Rough figures, taken from calculations and perturbed at random.

Here the migration energy in the (0 0 1) plane for diffusion of interstitial ruthenium in 4H-silicon carbide (charge state +2) is given by approximate HSE06 as about 3.18 eV.
For Ni3Ti on amorphous HfO2 (remark: a learned potential made the glass; doubtful), the approximate r²SCAN with HSE06 band edges Schottky barrier height for holes is about 3.84 eV.
What does approximate HSE06 give for the dopant segregation energy (interface minus Ge bulk) of the Ge/Si(110) heterostructure with an interfacial Ge or Si atom replaced by B (areal density 1.59 × 10¹⁴ cm⁻²)? about 0.11 eV.
Note that the approximate HSE06 segregation energy from bulk Al0.25Ga0.75N for Be_Al or Be_Ga at the Al0.25Ga0.75N/GaN(0001) interface (areal density 2.85 × 10¹⁴ cm⁻²) is about 0.00 eV.
This section concerns crystalline Ta3Zr in contact with amorphous ZrO2 (remark: a learned potential made the glass), whose work of separation W_sep without relaxation in approximate r2SCAN is about 4.20 J/m².
Approximate r2SCAN predicts the grain boundary segregation free energy for Au with K in solid solution (650 K) to be -1.07 eV.
For the (Ca_Y–V_Y) defect complex in cubic yttrium oxide (Ia-3) (remark: Ca_Y–v_Y(-4) may not be converged), the approximate PBE0 binding energy of the complex (> 0 is attractive) for Ca_Y[−] + V_Y[3−] ⇌ (Ca_Y-V_Y)[4−] is -0.5 eV.
The approximate HSE06 + SOC number for the hole barrier from AlAs0.125Sb0.875 into Hg0.3125Cd0.6875Se of an AlAsSb (Sb fraction 0.875)/HgCdSe (Hg fraction 0.3125) heterostructure grown on AlAs0.125Sb0.875(110) is about 0.71 eV.
As for the (Mo_W–V_S) defect complex in tungstenite (tungsten disulfide) (P63/mmc), the acceptor ionization energy (0/−) with approximate HSE06 comes out at 0.92 eV.
For a Σ11(113) grain boundary in Mo with O in hole 1 and S in hole 3 and its roomy atom taken out, the grain boundary segregation energy per defect expected from approximate r2SCAN is -2.06 eV.
If approximate r2SCAN is used for diffusion of interstitial sulfur in hexagonal lanthanum oxide (charge state +2), the resulting migration energy in the (0 0 1) plane is about 1.55 eV.
